Machine-learning estimates, not calculations

{"formula": "monoclinic HfO2", "sg": "P21/c", "case": "sodium at a hafnium site paired with tin in place of one hafnium atom", "xc": "ML-estimated HSE06", "binding energy (positive if they attract) (Na_Hf(-3) + Sn_Hf(0) → Na_Hf–Sn_Hf(-3)) [eV]": 0.18}
{"formula": "diamond", "case": "nearest-neighbour configuration of Na on the C sublattice and S substituting for C", "xc": "ML-estimated HSE06", "binding energy (positive if they attract) (between neutral defects) [eV]": 7.33}
{"formula": "monoclinic ZrO₂", "case": "vanadium interstitial defect paired with Zr-site Lu", "xc": "ML-HSE06", "remark": "shallow levels aren't counted", "transition level ε(+1/+2) measured from the VBM [eV]": 2.5}
{"formula": "SiC", "sg": "F-43m", "case": "Ba(Si) diffusing via V(Si), q = -4, 3C", "xc": "estimated r2SCAN", "rate-limiting migration barrier [eV]": 4.09}